Estimated by a model fitted to DFT

cubic MgAu(111)/cubic Pd(111); ML-estimated r2SCAN+rVV10; work of separation 3.09 J/m²
monoclinic Nb2Se(001)/hexagonal Nb4AlC3(0001); ML-estimated r2SCAN+rVV10; work of separation 2.61 J/m²
tetragonal CrO2(100)/monoclinic TaSb2(001); ML-estimated r2SCAN+rVV10; work of separation 2.97 J/m²
Pbam Ru5Si3(010) on Fd-3m Ge(111); ML-estimated r2SCAN+rVV10 (remark: this method failed a lab check: work of separation); work of separation 2.74 J/m²